Throughout this document, values are a machine-learned model's estimates of what the named functional would produce, not calculations or measurements. Some random noise has been added.

For a single P atom replacing Si as a nearest neighbour of the Na interstitial in silicon (remark: all defects neutral), surrogate HSE06 gives the defect-pair binding energy as 0.7 eV.
Surrogate HSE06 interstitial trapping energy (energy before capture minus energy after, neutral charge states throughout) for Ag at an interstitial site held at the AlV complex in silicon: about 3.6 eV.
Next is Nb(110) on Ru-ended caesium chloride-type RuSi(111) with Cr at 6.0 atoms per nm² where the two meet (remark: not checked against measurements), where surrogate r2SCAN puts the film-substrate work of separation (including relaxation, with the impurity remaining on the surface where it is more stable) at 4.2 J/m2.
Note on the Pd(111)/rock salt-type CaO(110) interface with C impurities at 7.7e14 cm⁻² (remark: not checked against measurements): separation energy per unit area (after relaxation, impurity kept on the side that minimizes the energy) with surrogate r2SCAN is 2.0 J/m².
The defect-pair binding energy (all species neutral, positive for attraction) that surrogate HSE06 assigns to the nearest-neighbour configuration of substitutional Cu on the B site and Au at a site normally held by B in BN (F-43m) is 1.56 eV.
Evaluating the binding energy (neutral pair relative to its separate neutral parts, positive if bound) for the nearest-neighbour configuration of the W_Si substitutional defect and substitutional Zr in silicon with surrogate HSE06 gives 2.1 eV.
For the neutral-state binding energy of the Br_Ge substitutional defect as a nearest neighbour of the S_i defect in SiGe, ordered as zinc blende (the real alloy is random), surrogate HSE06 yields about 2.8 eV.
If surrogate r2SCAN is used for the Sb-on-Ge substitution at an interface site in the amorphous AlLaO3/Ge(001) stack (remark: an idealized interface; a learned potential made the glass), the resulting interfacial segregation energy (energy at the preferred interface site, taking the semiconductor interior as zero) is -0.1 eV.
At the surrogate r2SCAN+rVV10 level, the work of separation (relaxed, with the impurity staying on whichever surface gives the lower energy) for the Nb(110)/Zr-ended orthorhombic perovskite-type CaZrO3(010) junction incorporating 5.5e14 N atoms per square centimetre (remark: this method failed a lab check: a work of adhesion's change between two substrates) is 1.9 J/m².
If surrogate HSE06 is used for the S_O substitutional defect and the Ru_Sn substitutional defect in adjacent positions in the SnO2 lattice, the resulting binding energy (energy released when two neutral defects form a neutral pair) is 1.3 eV.
The surrogate HSE06 data give the interstitial trapping energy for a vacant site bordered by three N in substitutional positions in silicon after capturing an interstitial Na atom (remark: all defects neutral) as 4.0 eV.
For a layer of Ni(111) on a substrate of rutile-type RuO2(100) with O impurities at 7.2e14 cm⁻² sandwiched between them (remark: this method has passed no lab check, and failed one on pairs that react), the surrogate r2SCAN+rVV10 relaxed work of separation is about 2.12 J/m2.
The predicted neutral binding energy (referenced to the two isolated neutral defects, positive if pairing is favoured) for substitutional Cd with one In atom in place of a host Si atom as its nearest neighbour in Si, using surrogate HSE06, is 0.5 eV.
This section concerns Ag(001) deposited over 1.0e15 B atoms per square centimetre on Al2O3(0001) (corundum structure) (remark: not checked against measurements), whose work of adhesion (energy per area to part the interface into relaxed surfaces, leaving the impurity where the energy is lower) in surrogate r2SCAN is 0.9 J/m2.
The surrogate r2SCAN value of the segregation energy (final minus initial energy as the dopant leaves the semiconductor interior for the best interface site) for interstitial Sc placed at the ErAs (rock salt)-on-Ge(110) interface (remark: an idealized interface) is about -1.1 eV.
Checked the surrogate HSE06 association energy (energy released on pairing, with all species neutral) for S at an interstitial site and Mn at an interstitial site side by side in InGaAs2 (P-4m2) and got 1.1 eV.
Question: For one Ti atom in an interstitial position where Bi meets Si(111) (remark: an idealized interface), what is the interface segregation energy (referenced to the dopant inside the semiconductor, negative if the best interface site attracts it) in surrogate r2SCAN? Answer: about -0.9 eV.
The table lists the surrogate HSE06 binding energy (drop in energy from two distant neutral defects to one neutral pair) for an extra Zn atom between lattice sites next to an interstitial C atom in Si as 1.63 eV.
